# Estimates from a network trained on simulations for real and hypothetical materials

[ML-r²SCAN] CCoNi2Pd (P4/mmm, tetragonal): 650 nm reflectance = 59.7 %
[ML-r²SCAN] EuMn3Cr4Si4 (I4/mmm): 650 nm reflectance = 48.8 %
[ML-r²SCAN] Al22Ba2Pd7Rh2 (P-6, hexagonal): 650 nm reflectance = 55.8 %
[ML-r2SCAN+rVV10] Bi3Ca2Ni2S9 (Imm2, orthorhombic): 650 nm reflectance = 30.6 %
[ML-r²SCAN] Pt2Sr2Zn (Immm, orthorhombic): 650 nm reflectance = 47.2 %
[ML-r²SCAN] Ca6In4Mg10Sn11Zn6 (Cmmm, orthorhombic): 650 nm reflectance = 58.6 %
[ML-r²SCAN] Cu2In5 (I4/mmm): 650 nm reflectance = 85.5 %
[ML-r²SCAN] CP2Te3Y6 (C2/m, monoclinic): 650 nm reflectance = 29.8 %
[ML-r²SCAN] Mg2NScSn (P4/mmm, tetragonal): 650 nm reflectance = 43.7 %
[ML-r²SCAN] SrMg2Ge2Ga2 (R-3m): 650 nm reflectance = 48.9 %
[ML-r²SCAN] As2GeNi9 (Pmmm, orthorhombic): 650 nm reflectance = 67.5 %
[ML-r²SCAN] ScFe2Ga2 (P4/mbm): 650 nm reflectance = 54.4 %
[ML-r²SCAN] Al4SbSc5 (P4/mmm, tetragonal): 650 nm reflectance = 58.5 %
[ML-r²SCAN] Y2Rh2Al3 (Cmcm): 650 nm reflectance = 54.7 %
[ML-r²SCAN] Fe8Pt6Rh2Tb3Y (P4/nmm, tetragonal): 650 nm reflectance = 56.6 %
[ML-r²SCAN] Ag4Ga3NbPd6Pt6 (Pm, monoclinic): 650 nm reflectance = 61.4 %